| crystal | symmetry | functional | result |
|---|---|---|---|
| monoclinic ZnV2O6 (001)/orthorhombic Sr3P4 (110) interface | - | ML-r2SCAN+rVV10 with HSE06 band edges | electron barrier from the substrate into the film -0.53 eV |
| BaCs2MgSb2 | P-4m2 | ML-r2SCAN+rVV10 shifted to the HSE06 gap | double refraction at long wavelengths 0.052 |
| Ag5Br16Cs6K5 | R-3m | ML-r2SCAN+rVV10 shifted to the HSE06 gap | threshold energy for direct absorption of 1 per micrometer 4.29 eV |
| Ta5W4Nb | P4/mmm | ML-r2SCAN | colour parameter L* 75.2 |
| CdRbS3Tb | Cmcm | ML-r2SCAN+rVV10 | mass density 4.67 g cm⁻³ |
| GdFe7Si10 | P1 | ML-r2SCAN | elastic stiffness C44 118.8 GPa |
| VF5 (vanadium(V) fluoride) | P2_12_12_1 | ML-r2SCAN | r²SCAN energy gap without spin-orbit interaction 3.36 eV |
| NpSc2Tl3S2O5 | P-1 | ML-r2SCAN with spin–orbit coupling | bandgap (r2SCAN, SOC included) 0.73 eV |